# Neural-network predictions for known or invented materials (not calculations)

1. amorphous Na54Si42B4 oxide: ML-r²SCAN with HSE06's shift (remark: a learned potential made the glass; this method failed a lab check) predicted optical gap E_opt from Tauc extrapolation 5.22 eV
2. amorphous BSiON (29.6 at.% B, 10.9 at.% Si, 45.8 at.% O and 13.7 at.% N): ML-r²SCAN with HSE06's shift (remark: a learned potential made the glass; this method failed a lab check) predicted optical gap E_opt from Tauc extrapolation 5.53 eV